Estimated by a model fitted to DFT

4H-SiC (space group P63mc), C atom occupying a Si site next to Pd replacing a C atom by estimated HSE06 -> stabilization energy of the pair in C_Si(0) + Pd_C(+1) → C_Si–Pd_C(+1) 2.34 eV
HfO2, Ag(i) [0], monoclinic by surrogate r2SCAN -> activation energy for migration 2.1 eV